Machine-learning estimates, not calculations

Task: estimate the surrogate hybrid DFT (HSE06) result for C on B's site next to interstitial Fe in h-BN (P63/mmc) (remark: shallow levels aren't counted).
Answer: charge-state transition level (-/0) referenced to the VBM 4.21 eV

Task: estimate the surrogate hybrid DFT (HSE06) result for the Li–Si complex (LiLa–SiAl) in rhombohedral perovskite AlLaO₃ (remark: shallow levels aren't counted).
Answer: charge-state transition level (+/2+) referenced to the VBM 0.21 eV

Task: estimate the estimated hybrid DFT (HSE06) result for the Al–Na complex (AlIn–NaIn) in cubic In₂O₃ (remark: shallow levels aren't counted).
Answer: charge-state transition level (0/+) referenced to the VBM 0.62 eV

Task: estimate the ML-hybrid DFT (HSE06) result for Al on Zn's site next to Mo on Zn's site in wurtzite ZnO (P63mc) (remark: shallow levels aren't counted).
Answer: charge-state transition level (+/2+) referenced to the VBM 2.33 eV

Task: estimate the ML-estimated hybrid DFT (HSE06) result for the Fe–In complex (FeAl–InAl) in wurtzite AlN (remark: shallow levels aren't counted).
Answer: charge-state transition level (-/0) referenced to the VBM 3.38 eV

Q: What does estimated hybrid DFT (HSE06) give for the Ca–K complex (CaHf–KHf) in monoclinic HfO₂ (P2₁/c) (remark: shallow levels aren't counted)?
A: The charge-state transition level (-/0) referenced to the VBM is 1.07 eV.

Q: What does ML-hybrid DFT (HSE06) give for the Ga–Sr complex (GaSn–SrSn) in rutile SnO₂ (remark: shallow levels aren't counted)?
A: The charge-state transition level (3-/2-) referenced to the VBM is 2.06 eV.

Q: What does ML-hybrid DFT (HSE06) give for La on Zr's site next to interstitial Be in HfZrO4 (Pc) (an ordered alloy) (remark: shallow levels aren't counted)?
A: The charge-state transition level (+/2+) referenced to the VBM is 0.49 eV.

Q: What does surrogate hybrid DFT (HSE06) give for Al on Y's site next to Li on Y's site in cubic Y2O3 (Ia-3) (remark: shallow levels aren't counted)?
A: The charge-state transition level (0/+) referenced to the VBM is 0.99 eV.

Task: estimate the estimated hybrid DFT (HSE06) result for the Mg–F complex (Mg(Si)–Fᵢ) in 4H-SiC (remark: shallow levels aren't counted).
Answer: charge-state transition level (0/+) referenced to the VBM 0.52 eV

Q: What does ML-estimated hybrid DFT (HSE06) give for the O–Zn complex (OSi–ZnHf) in hafnon (HfSiO₄) (remark: shallow levels aren't counted)?
A: The charge-state transition level (6-/4-) referenced to the VBM is 6.15 eV.

Q: What does estimated hybrid DFT (HSE06) give for the vacancy–Cl complex (V(Ge)–Clᵢ) in rutile GeO₂ (remark: shallow levels aren't counted)?
A: The charge-state transition level (2-/-) referenced to the VBM is 1.85 eV.

Task: estimate the ML-predicted hybrid DFT (HSE06) result for Au on C's site next to Ge on C's site in C (Fd-3m) (remark: shallow levels aren't counted).
Answer: charge-state transition level (-/0) referenced to the VBM 2.03 eV

Q: What does surrogate hybrid DFT (HSE06) give for the Mg–Na complex (MgAl–NaAl) in sapphire (Al₂O₃) (remark: shallow levels aren't counted)?
A: The charge-state transition level (3-/2-) referenced to the VBM is 2.37 eV.

Task: estimate the ML-estimated hybrid DFT (HSE06) result for the Al–C complex (Al(Ga)–Cᵢ) in zincblende GaAs (F-43m) (remark: shallow levels aren't counted).
Answer: charge-state transition level (-/0) referenced to the VBM 1.11 eV

Q: What does ML-predicted hybrid DFT (HSE06) give for the Be–Ga complex (BeZr–GaZr) in baddeleyite (ZrO₂) (remark: shallow levels aren't counted)?
A: The charge-state transition level (3-/-) referenced to the VBM is 1.88 eV.

Task: estimate the estimated hybrid DFT (HSE06) result for the Se–Li complex (Se(O)–Liᵢ) in alpha-quartz SiO₂ (remark: shallow levels aren't counted).
Answer: charge-state transition level (+/3+) referenced to the VBM 0.15 eV

Q: What does estimated hybrid DFT (HSE06) give for the As–Cl complex (As(Ge)–Clᵢ) in diamond-cubic Ge (remark: shallow levels aren't counted)?
A: The charge-state transition level (0/+) referenced to the VBM is 0.33 eV.

Task: estimate the ML-estimated hybrid DFT (HSE06) result for the Zr–H complex (Zr(La)–Hᵢ) in hexagonal La₂O₃ (P-3m1) (remark: shallow levels aren't counted).
Answer: charge-state transition level (-/0) referenced to the VBM 4.97 eV

Q: What does estimated hybrid DFT (HSE06) give for the vacancy–N complex (V(Si)–Nᵢ) in diamond cubic Si (remark: shallow levels aren't counted)?
A: The charge-state transition level (0/+) referenced to the VBM is 0.29 eV.

Q: What does ML-predicted hybrid DFT (HSE06) give for the Mn–Nb complex (MnTi–NbTi) in rutile TiO₂ (remark: shallow levels aren't counted)?
A: The charge-state transition level (2+/3+) referenced to the VBM is 0.31 eV.

Q: What does ML-hybrid DFT (HSE06) give for the La–S complex (LaGa–SO) in beta-Ga₂O₃ (C2/m) (remark: shallow levels aren't counted)?
A: The charge-state transition level (2+/4+) referenced to the VBM is 1.28 eV.

Q: What does ML-predicted hybrid DFT (HSE06) give for the Fe–Na complex (FeGa–NaGa) in wurtzite GaN (remark: shallow levels aren't counted)?
A: The charge-state transition level (2-/-) referenced to the VBM is 1.32 eV.

Task: estimate the surrogate hybrid DFT (HSE06) result for the Na–Zr complex (NaZn–ZrZn) in sphalerite ZnSe (remark: shallow levels aren't counted).
Answer: charge-state transition level (0/+) referenced to the VBM 2.2 eV

Q: What does estimated hybrid DFT (HSE06) give for Mg on Ga's site next to Re on In's site in InGaZnO4 (P2/m) (an ordered alloy) (remark: shallow levels aren't counted)?
A: The charge-state transition level (2+/3+) referenced to the VBM is 1.39 eV.

Task: estimate the estimated hybrid DFT (HSE06) result for the La–Sb complex (LaMg–SbMg) in MgO (Fm-3m) (remark: shallow levels aren't counted).
Answer: charge-state transition level (2+/3+) referenced to the VBM 2.48 eV

Q: What does surrogate hybrid DFT (HSE06) give for F on As's site next to Mo on Al's site in zinc-blende AlAs (F-43m) (remark: shallow levels aren't counted)?
A: The charge-state transition level (2+/3+) referenced to the VBM is 0.23 eV.

Q: What does ML-estimated hybrid DFT (HSE06) give for Be on Si's site next to Br on N's site in β-Si3N4 (P63/m) (remark: shallow levels aren't counted)?
A: The charge-state transition level (2-/0) referenced to the VBM is 4.61 eV.

Q: What does ML-hybrid DFT (HSE06) give for the Mo–Na complex (MoIn–NaIn) in zincblende InP (F-43m) (remark: shallow levels aren't counted)?
A: The charge-state transition level (0/+) referenced to the VBM is 0.58 eV.

Task: estimate the estimated hybrid DFT (HSE06) result for the Nb–Cu complex (Nb(Ce)–Cuᵢ) in cubic CeO₂ (remark: shallow levels aren't counted).
Answer: charge-state transition level (-/0) referenced to the VBM 3.46 eV

Q: What does ML-hybrid DFT (HSE06) give for the N–Se complex (NO–SeO) in C-type Sc₂O₃ (remark: shallow levels aren't counted)?
A: The charge-state transition level (5+/6+) referenced to the VBM is 0.49 eV.

Q: What does ML-hybrid DFT (HSE06) give for Sr on Be's site next to interstitial K in wurtzite BeO (P63mc) (remark: shallow levels aren't counted)?
A: The charge-state transition level (-/+) referenced to the VBM is 7.95 eV.